Surrogate-model predictions for known or invented materials

Task: estimate the ML-rev-vdW-DF2 result for a (100) slab of Ni<sub>3</sub>S<sub>4</sub>Zn (Pm-3n, #223).
Answer: E<sub>vac</sub> − E<sub>F</sub> 5.44 eV

Q: What does ML-r2SCAN give for the (310) surface of Hf8CoSi3 (P422)?
A: The E<sub>vac</sub> − E<sub>F</sub> is 3.84 eV.